Machine-learning estimates for known or invented materials (not simulated directly):

When a nitrogen substitutional on sulfur in monoclinic Ag₃RbS₂ (C2/m, monoclinic) is calculated with ML-r2SCAN with HSE06 band edges (remark: further charges may be stable), the (1-/0) CTL above the VBM is 0.96 eV. When a vacant sodium site in orthorhombic Na₂PdSe₂ (Cmc2₁, orthorhombic) is calculated with ML-HSE06 (remark: further charges may be stable), the (1-/0) CTL above the VBM is 0.25 eV. When a nitrogen substitutional on selenium in trigonal AuSbSeTe (P3m1, trigonal) is calculated with ML-DD-RSH-CAM (remark: further charges may be stable), the (1-/0) CTL above the VBM is 0.00 eV. When a carbon substitutional on nitrogen in monoclinic BaN₆ (P2₁/m, monoclinic) is calculated with ML-r2SCAN with HSE06 band edges (remark: further charges may be stable), the (1-/0) CTL above the VBM is 1.80 eV. When a barium antisite on the cobalt site in triclinic BaCo₂O₁₀Si₃ (P-1, triclinic) is calculated with ML-HSE06 (remark: further charges may be stable), the (1-/0) CTL above the VBM is 1.87 eV. We ran ML-HSE06 on a sulfur substitutional on iodine in rhombohedral BiI₃ (R-3, rhombohedral) (remark: further charges may be stable) and found that its (1-/0) CTL above the VBM is 0.86 eV. When a gold substitutional on lutetium in tetragonal LuO₄Ta (I4₁/a, tetragonal) is calculated with ML-HSE06 (remark: further charges may be stable), the (1-/0) CTL above the VBM is 1.94 eV. We ran ML-r2SCAN+rVV10 with HSE06 band edges on Ga on Sn's site in ZnSnSbAs (Cc) (remark: further charges may be stable) and found that its (1-/0) CTL above the VBM is 0.00 eV.